Estimates for ideal, clean interfaces

estimated r2SCAN+rVV10 run on Cmcm ScSi(001) on Pm-3m SrTiO3(100) (remark: this method failed a lab check: work of separation) finished: ideal work of separation (W_sep) = 1.55 J/m2
estimated r2SCAN+rVV10 run on dihafnium silicide (101)/titanium nitride (100) stack finished: ideal work of separation (W_sep) = 2.02 J/m2
estimated r2SCAN+rVV10 run on HfRu(110)/tetragonal hafnium oxide (100) stack (remark: this method failed a lab check: work of separation) finished: ideal work of separation (W_sep) = 2.11 J/m2
estimated r2SCAN+rVV10 run on silver bromide (100)/bismuth oxychloride (001) stack finished: ideal work of separation (W_sep) = 0.44 J/m2
estimated r2SCAN+rVV10 run on MgSe2(100)/zinc fluoride (110) stack finished: ideal work of separation (W_sep) = 1 J/m2
estimated r2SCAN+rVV10 run on tetragonal yttrium disilicide (101)/copper diselenide (010) stack finished: ideal work of separation (W_sep) = 2.15 J/m2
estimated r2SCAN+rVV10 run on Ba4Sb2O(001)/zirconium triselenide (001) stack finished: ideal work of separation (W_sep) = 0.67 J/m2
estimated r2SCAN+rVV10 run on rhombohedral barium titanate (11-20)/K2HgO2(001) stack finished: ideal work of separation (W_sep) = 0.35 J/m2
estimated r2SCAN+rVV10 run on molybdenum(110)/trinickel diselenide (10-11) stack finished: ideal work of separation (W_sep) = 2.81 J/m2
estimated r2SCAN+rVV10 run on P63/m Nb3Se4(10-10) on P4132 Mo3Al2C(110) finished: ideal work of separation (W_sep) = 2.32 J/m2
estimated r2SCAN+rVV10 run on VIr3(100)/hexagonal niobium nitride (10-11) stack finished: ideal work of separation (W_sep) = 5.06 J/m2
estimated r2SCAN+rVV10 run on CuAu(101) on HfSi2(101) (C49 structure) (remark: this method has passed no lab check, and failed one on pairs that react) finished: separation work = 2.54 J/m2
estimated r2SCAN+rVV10 run on trinickel silicide (111)/BaNbO3(100) stack finished: ideal work of separation (W_sep) = 2.18 J/m2
estimated r2SCAN+rVV10 run on platinum disulfide (0001)/lead sulfide (100) stack finished: ideal work of separation (W_sep) = 0.4 J/m2
estimated r2SCAN+rVV10 run on orthorhombic barium titanate (100)/NaInSe2(10-14) stack finished: ideal work of separation (W_sep) = 1.09 J/m2
estimated r2SCAN+rVV10 run on LiTl(110)/rubidium oxide (111) stack (remark: this method failed a lab check: work of separation) finished: ideal work of separation (W_sep) = 0.33 J/m2